Neural-network predictions

With ML-r2SCANh, we obtain for CsEuCr₂O₈ (P-3m1) a static dielectric constant κ of 7.5.
Calculations on a neutral missing Pd atom (VPd) in PdSe₂S₂ (P-1) (μ_Pd at the Pd-rich limit) with ML-r2SCAN+rVV10 yield a ΔEf of 1.94 eV.
Calculations on a neutral missing Sb atom (VSb) in neptunium diantimonide (Cmce) (μ_Sb at the Sb-rich limit) with ML-r2SCAN+rVV10 yield a ΔEf of 1.62 eV.
With ML-r2SCAN with HSE06 band edges, we obtain for interstitial F in Sr2PO3N (Pnma) (in the growth that favours it most) (remark: further charges may be stable) a defect formation energy E^f for a mid-gap Fermi level of 2.71 eV.
With ML-r2SCAN+rVV10 with HSE06 band edges, we obtain for the I4/mmm Ba₂ZrO₄(001)/Fd-3m Ca₂Ta₂O₇(110) heterojunction a VBO (Ba₂ZrO₄ relative to Ca₂Ta₂O₇) of -0.38 eV.
With ML-DFT-r2SCAN, we obtain for LaZr₂Ni (Pmm2) a Drude plasma frequency of 3.03 eV.
Calculations on Ba₂ThS₆ (P4₂/nmc) with ML-DFT-HSE06 yield an electronic dielectric constant of 5.19.
Calculations on the (001) surface of Cd₄Te₃Se (I-42m) with ML-r2SCAN+rVV10 yield an IP of 5.50 eV.
With ML-DFT-r2SCAN, we obtain for BaCoTe₃ (Pbcm) a formation energy from the elements of -0.84 eV per atom.
Calculations on SrHfF₆ (R-3) with ML-DFT-HSE06 yield an electronic dielectric constant of 1.92.
With ML-DFT-r2SCAN, we obtain for YMnInS₃ (Cmcm) an effective mass of electrons of 2.31 m_0.
Calculations on Cs₅Am₂Se₄PBr₈ (Immm) with ML-r2SCAN+rVV10 yield a mh* of 5.3 m_0.
Calculations on an a-Ti₀.₈Lu₀.₂O₁.₉ gate dielectric on GaN with ML-r2SCAN with hybrid band edges (remark: a learned potential made the glass; this method failed a lab check) yield a conduction band offset (Ti₀.₈Lu₀.₂O₁.₉ relative to GaN) of 0.71 eV.
With ML-r2SCAN+rVV10, we obtain for the (-111) surface of Sr3Al3N5 (P-1) a surface energy per unit area of 1.28 J/m^2.
Calculations on the F-43m NbRuSb(110)/Fm-3m CaF₂(110) interface with ML-r2SCAN+rVV10 (remark: this method failed a lab check) yield a W_sep of 0.87 J/m^2.
With ML-DFT-HSE06, we obtain for RbAgPbBr₆ (P312) an estimated band gap Eg of 0.88 eV.
Calculations on amorphous Si11Ge8Sb8Te17S56 with ML-r2SCAN+D3 (remark: a learned potential made the glass) yield an estimated band gap excluding tail states of 1.79 eV.
Calculations on ML WSSe (S side down)/Ta(111) with ML-r2SCAN+rVV10 with HSE06 band edges (remark: this method failed a lab check) yield a Schottky barrier Φn of 0.69 eV.
Calculations on Li₂LaYMg₄S₄O₄ (P1) (at 300 kelvin) with ML-r2SCAN+rVV10 yield an isotopically pure κph of 3.6 W m-1 K-1.
With ML-DFT-r2SCAN, we obtain for PtSc3Ga3O10 (P2/m) a B0 of 172 GPa.
With ML-r2SCAN+rVV10, we obtain for La₇YSb₄Te₃S₃ (C2) a Drude plasma frequency of 1.26 eV.
With ML-DFT-r2SCAN, we obtain for strontium squarate (I4/mcm) (at 300 kelvin) an isotopically pure κph of 4.1 W m-1 K-1.
With ML-r2SCAN+D3, we obtain for melt-quenched amorphous Ge–Si–As–Sb (29 at.% Ge, 7 at.% Si, 55 at.% As and 9 at.% Sb) (remark: a learned potential made the glass) an estimated band gap excluding tail states of 1.30 eV.
Calculations on ScTi₅AlGa₂N₅ (P1) with ML-DFT-r2SCAN yield an elastic shear modulus of 123 GPa.
With ML-DFT-r2SCAN, we obtain for Bi16Zr7TiO40 (Cm) an estimated band gap Eg of 2.50 eV.
Calculations on the (102) surface of Co9Ge4Be2 (I-42m) with an ML model of the study of adsorption in HSE06 (starting from r2SCAN's structures) yield an OH adsorption energy (HSE06) of -0.70 eV.
With ML-DFT-r2SCAN, we obtain for CsNb3O8 (Cmcm) (remark: without LO-TO splitting) a top zone-centre optical mode of 951 1/cm.
With ML-r2SCAN with hybrid band edges, we obtain for an a-Sc₂Si₂O₇ gate dielectric on InAlAs₂ (remark: a learned potential made the glass; this method failed a lab check) a conduction band offset (Sc₂Si₂O₇ relative to InAlAs₂) of 2.47 eV.
With ML-r2SCAN with HSE06 band edges, we obtain for a WB/6H-SiC(000-1) stack (remark: this method failed a lab check) a Schottky barrier Φn of 0.99 eV.
With ML-DFT-r2SCAN, we obtain for the (0001) surface of CaInMn (P-6m2) an E_vac − EF of 2.50 eV.
With ML-r2SCAN+rVV10, we obtain for the P6₃/mmc Re(0001)/R-3m RbLaO₂(0001) interface, lattice match 3 (remark: this method failed a lab check) a W_sep of 0.43 J/m^2.
Calculations on monolayer SnSe2 on TiTe2 with ML-r2SCAN+rVV10 yield an unrelaxed separation energy per unit area of 0.25 J/m^2.